Properties predicted by machine learning for real and hypothetical materials.

- Sc2NiP2 (space group P63/mmc): ML-r2SCAN cohesive energy per atom with spin-orbit coupling (SOC) 5.29 eV per atom
- Pt2CuGa2 (space group P4/mbm): ML-r2SCAN cohesive energy per atom with spin-orbit coupling (SOC) 4.38 eV per atom
- LiCa2TcO6 (space group P21/c): ML-r2SCAN cohesive energy per atom with spin-orbit coupling (SOC) 5.32 eV per atom
- Pt5InPd (space group P4/mmm): ML-r2SCAN cohesive energy per atom with spin-orbit coupling (SOC) 4.78 eV per atom
- Pt7GaP2 (space group I4/mmm): ML-r2SCAN cohesive energy per atom with spin-orbit coupling (SOC) 5.04 eV per atom
- MgCu4Sn6 (space group I-42m): ML-r2SCAN cohesive energy per atom with spin-orbit coupling (SOC) 3.12 eV per atom
- Sr3Li2Bi3 (space group Cmcm): ML-r²SCAN+rVV10 cohesive energy per atom with spin-orbit coupling (SOC) 2.85 eV per atom
- SmCu4Mo4P4Pb (space group Immm): ML-r2SCAN cohesive energy per atom with spin-orbit coupling (SOC) 4.59 eV per atom